At the ML-r²SCAN level, tetragonal InCd₂CuSe₄ (I-42m, #121) shows an elastic constant (C11) of 70 GPa.

At the ML-r²SCAN level, hexagonal CaNb₂Sc₆ (P-6m2, #187) shows a net magnetic moment of 0.011 μB per atom.

According to ML-r²SCAN, hexagonal Zn₁₁Pd (P6₃/mmc, #194) has a resistivity times mean free path along worst axis of 16.6 ×10⁻¹⁶ Ω m².

At the ML-HSE06 + spin-orbit coupling level, an InₓGa₁₋ₓP (x = 0.5625)/InₓAl₁₋ₓP (x = 0.0625) heterostructure on GaAs(001) shows an estimated first layer's gap of 1.86 eV.